Compound; Method; Remark; Electron barrier [eV]
CuAl(101̄) contact to antimony telluride (0001); ML-r2SCAN+rVV10 with HSE06 band edges; this method failed a lab check; -0.25
CuAu(001) contact to silver hexafluorotantalate (001), fit 3; ML-r2SCAN+rVV10 with HSE06 band edges; this method failed a lab check; 1.62